Estimated by a model fitted to DFT

Compound & Space group & System & Theory & Remark & Result \\
\hline
baddeleyite-type hafnium dioxide & - & complex formed by an oxygen self-interstitial and vanadium at an interstitial site & ML-estimated HSE06 & shallow levels aren't counted & transition level above valence band (+3/+1) 1.52 eV \\
4H-SiC & P63mc & Br_C-Be_i complex & ML-estimated HSE06 & shallow levels aren't counted & ε(+2/+1) − E_V 1.8 eV \\
bixbyite In2O3 & - & Be-on-In substitution as a nearest neighbour of a single Ga atom replacing In & surrogate HSE06 & shallow levels aren't counted & thermodynamic charge transition level (0/-1) from the valence band 1.27 eV \\
zinc-blende SiGe & - & Sb on Si's site next to interstitial Li, an ordered alloy & surrogate HSE06 & shallow levels aren't counted & E(+2/0) − E_VBM 0.9 eV \\